Rough figures, taken from calculations and perturbed at random.

Within the approximate hybrid DFT (HSE06) approximation, the binding energy (positive if they attract) (Mg_Ga(-1) + O_As(0) → Mg_Ga–O_As(-1)) for Mg on Ga's site next to O on As's site in zinc-blende GaAs (F-43m) takes the value 1.03 eV.
Question: For a Pnma YCrO3(100)/F-43m SiC(110) junction, what is the conduction offset (film less substrate) in approximate r²SCAN+rVV10 with HSE06 band edges? Answer: about 1.0 eV.
With approximate PBE0, the transition level above valence band (0/-1) for the Ti_Ga–N_O pair in beta-Ga2O3 (remark: at or just beyond a band edge in HSE06) is about 4.55 eV.
The table lists the approximate DFT (r2SCAN) top of the highest hop in which the guest moves for Al-vacancy-assisted migration of Al-site In in Al2O3 (R-3c, no. 167, corundum, triply negative) as 2.16 eV.
In the case of H_i at the AlN/GaN(0001) heterointerface (2.85×10¹⁴ atoms/cm²), the shift of the band offsets (AlN less GaN) from approximate hybrid DFT (HSE06) is -0.2 eV.
Approximate hybrid DFT (HSE06) binding energy (positive if they attract) (between neutral defects) for the Li_Ga–Li_Ga pair in wurtzite GaN (remark: the host may rearrange around Li_Ga–Li_Ga(0)): 1.81 eV.
Note on the Mg_Ga–As_N pair in wurtzite GaN (remark: As_N–Mg_Ga can rearrange into a lower defect): binding energy (positive if they attract) (As_N(0) + Mg_Ga(-1) → As_N–Mg_Ga(-1)) with approximate DFT (r2SCAN) is 0.3 eV.
Note on Al on Si's site next to O on C's site in 4H-SiC (P63mc): binding energy (positive if they attract) (between neutral defects) with approximate hybrid DFT (HSE06) is about 3.42 eV.
Estimated segregation energy (from the interior of Si) for Li_i at the Si/Si0.75Ge0.25(001) heterointerface (1.66×10¹⁴ atoms/cm²) (remark: the alloy is an ordered stand-in) (approximate DFT (r2SCAN)): -0.18 eV.
Next is the Sc_Zr–N_O pair in baddeleyite (ZrO2) (remark: N_O–Sc_Zr(+4) may not be converged; the host may rearrange around N_O–Sc_Zr(+3)), where approximate DFT (r2SCAN) puts the transition level above valence band (+4/+3) at 0.02 eV.
The table lists the approximate hybrid DFT (HSE06) binding energy (positive if they attract) (between neutral defects) for the H_i–C_i pair in diamond (C) as 3.5 eV.
For Si on Hf's site next to a vacancy of O in monoclinic HfO2 (P21/c), the metastable transition level below conduction band (+2/+1) at the approximate hybrid DFT (HSE06) level of theory is 1.84 eV.
We consider Si on Ga's site next to Zn on Ga's site in InGaZnO4 (P2/m, an ordered alloy), for which the approximate hybrid DFT (HSE06) binding energy (positive if they attract) (between neutral defects) is 2.50 eV.
In this work, the transition level above valence band (0/-1) for the Y_Al–Y_Al pair in sapphire (Al2O3) at the approximate DFT (r2SCAN) level is 7.20 eV.
When a P63/mmc Hf(0001) contact to Pm-3m LaAlO3(110) (remark: this method failed a lab check: a barrier's change between two metals on one substrate) is treated with approximate r²SCAN+rVV10 with HSE06 band edges, the electron barrier is about 0.49 eV.
System: the S_O–Ge_Si pair in α-quartz SiO2; functional: approximate DFT (r2SCAN); transition level above valence band (+1/0): 0.95 eV.
If you need the hole barrier for a Mo3P/F-terminated diamond(001) Schottky junction (remark: this method failed its lab check), approximate r²SCAN with HSE06 band edges gives 3.95 eV.
For the electron barrier of Al on Ga2AsSb(110) (remark: this method failed a lab check: a barrier's change between two contacts on one III–V crystal; this method failed a lab check: a barrier's change between two nitrides or other such compounds on Si or Ge), approximate r²SCAN with HSE06 band edges yields 0.03 eV.
